These calculated values have been blurred a little, so none is exact

| formula | symmetry | system | method | remark | result |
|---|---|---|---|---|---|
| cubic AsB | #216 | Si_B–V_B pair | approximate HSE06 | - | ε(−/0) − E_v 1.07 eV |
| alpha-quartz O2Si | - | C_O–S_O pair | approximate HSE06 | - | binding energy of the complex (C_O^{+} + S_O^{0} → (C_O-S_O)^{+}, positive if bound) 2.84 eV |
| rutile O2Sn | #136 | diffusion of interstitial phosphorus, +5 charge state | approximate r2SCAN | r2SCAN's barrier changed by +0.60 eV from the smaller supercell to the larger, so it may not be converged in the cell's size | barrier to migration in the [0 0 1] direction 1.35 eV |
| β-Ga2O3 | - | Al_Ga–C_O pair | approximate HSE06 | - | E_c − ε(−/0) 0.07 eV |